Estimated by a model fitted to DFT

Task: estimate the ML-r2SCAN+rVV10 result for a rhombohedral BiFeO3(11-20)/cubic GaN(110) stack.
Answer: work of separation 2.2 J/m²

Q: What does ML-r2SCAN+rVV10 give for a cubic LuS(100)/hexagonal Nd(0001) stack?
A: The work of separation is 1.4 J/m².

Q: What does ML-r2SCAN+rVV10 give for Pn-3m Cu2O(110) on F-43m NbFeSb(110)?
A: The work of separation is 2.3 J/m².

Q: What does ML-r2SCAN+rVV10 give for Al(001) bonded to YF3(111) (remark: this method failed a lab check: a work of adhesion's change between two substrates)?
A: The work of separation is 0.4 J/m².

Task: estimate the ML-r2SCAN+rVV10 result for P42/mnm RuO2(110) on F-43m InSb(100) (remark: this method failed a lab check: work of separation).
Answer: work of separation 1.8 J/m²

Q: What does ML-r2SCAN+rVV10 give for an orthorhombic InOF(101)/cubic GaSb(110) stack?
A: The work of separation is 0.7 J/m².

Q: What does ML-r2SCAN+rVV10 give for TiN(001) on CaMoO4(112) (scheelite structure) (remark: this method failed a lab check: a work of adhesion's change between two substrates)?
A: The work of separation is 0.8 J/m².

Q: What does ML-r2SCAN+rVV10 give for a hexagonal CdSe(0001)A/hexagonal Li3As(10-10) stack?
A: The work of separation is 1.1 J/m².

Task: estimate the ML-r2SCAN+rVV10 result for P-3m1 SiTe2(0001) on R-3c NaNO3(0001) (remark: this method failed a lab check: work of separation).
Answer: work of separation 0.1 J/m²

Q: What does ML-r2SCAN+rVV10 give for I4/mcm Zr2Si(101) on I41/amd Mg2NF(100) (remark: this method failed a lab check: work of separation)?
A: The work of separation is 1.6 J/m².

Q: What does ML-r2SCAN+rVV10 give for a tetragonal Hf3Te2(001)/CsCl-type YbIn(100) stack?
A: The work of separation is 1.4 J/m².

Q: What does ML-r2SCAN+rVV10 give for a rock-salt ThSe(100)/cubic SrCl2(110) stack (remark: this method failed a lab check: work of separation)?
A: The work of separation is 0.5 J/m².

Task: estimate the ML-r2SCAN+rVV10 result for Fm-3m Ni(100) on Fd-3m Lu2Ti2O7(110) (remark: this method failed a lab check: work of separation).
Answer: work of separation 1.1 J/m²

Q: What does ML-r2SCAN+rVV10 give for Fd-3m Si(110) on P21/m HfSe3(001)?
A: The work of separation is 0.8 J/m².

Task: estimate the ML-r2SCAN+rVV10 result for Pm-3m ScAl3(100) on Pm-3m Sc3InN(100).
Answer: work of separation 2.5 J/m²

Q: What does ML-r2SCAN+rVV10 give for Cmc21 K2Se3(110) on P63/m Sr3GaN3(0001)?
A: The work of separation is 0.7 J/m².

Q: What does ML-r2SCAN+rVV10 give for an A15 Nb3Au(100)/hexagonal AlN(11-20) stack (remark: this method failed a lab check: work of separation)?
A: The work of separation is 3.2 J/m².

Task: estimate the ML-r2SCAN+rVV10 result for a cubic LaNi2(110)/β′-TaRu(101) stack.
Answer: work of separation 3.7 J/m²

Task: estimate the ML-r2SCAN+rVV10 result for a cubic RuAl(100)/tetragonal CuGaS2(110) stack (remark: this method failed a lab check: work of separation).
Answer: work of separation 3.3 J/m²

Q: What does ML-r2SCAN+rVV10 give for an antifluorite Rh2P(111)/bcc Li(111) stack?
A: The work of separation is 2.3 J/m².

Q: What does ML-r2SCAN+rVV10 give for Cmcm YGe(001) on Pnma PdGe(101)?
A: The work of separation is 1.9 J/m².

Q: What does ML-r2SCAN+rVV10 give for Pm-3m PdCu3(111) on R-3c InF3(0001) (remark: this method failed a lab check: work of separation)?
A: The work of separation is 0.7 J/m².

Task: estimate the ML-r2SCAN+rVV10 result for a tetragonal Ag2BaGeS4(001)/cubic SrTe(100) stack.
Answer: work of separation 0.7 J/m²

Task: estimate the ML-r2SCAN+rVV10 result for a L12 NbRh3(100)/tetragonal SnO(001) stack (remark: this method failed a lab check: work of separation).
Answer: work of separation 2.5 J/m²